Estimated by a model fitted to DFT

## Pm-3m YbHg(110) on I-42d CuGaS2(110)
surrogate r2SCAN+rVV10 results
remark: this method failed a lab check: work of separation
work of separation W_sep: 1.83 J m-2

## Ni3N(0001)/HfB12(111)
surrogate r2SCAN+rVV10 results
work of separation W_sep: 5.5 J m-2

## hexagonal BN(0001)/AlP(111)B
surrogate r2SCAN+rVV10 results
work of separation W_sep: 0.27 J m-2

## YPO4(110)/Ag2SO4(001)
surrogate r2SCAN+rVV10 results
work of separation W_sep: 0.98 J m-2

## Ti2AlN(0001)/YCu5(0001)
surrogate r2SCAN+rVV10 results
work of separation W_sep: 4.56 J m-2

## hexagonal Si3N4(11-20)/MnO2(100)
surrogate r2SCAN+rVV10 results
work of separation W_sep: 2.47 J m-2

## InF3(10-14)/NiF2(100)
surrogate r2SCAN+rVV10 results
work of separation W_sep: 1.22 J m-2

## RuIn3(001)/BaS3(001)
surrogate r2SCAN+rVV10 results
work of separation W_sep: 1.29 J m-2

## Ti5Se4(110)/Al(111)
surrogate r2SCAN+rVV10 results
work of separation W_sep: 1.06 J m-2

## Cmcm FeAl6(001) on R-3m CaCN2(11-20)
surrogate r2SCAN+rVV10 results
remark: this method failed a lab check: work of separation
work of separation W_sep: 1.1 J m-2

## Ti2C(111)/Cu3Au(111)
surrogate r2SCAN+rVV10 results
work of separation W_sep: 4.12 J m-2

## NbIr(101)/MgF2(101)
surrogate r2SCAN+rVV10 results
remark: this method failed a lab check: work of separation
work of separation W_sep: 1.66 J m-2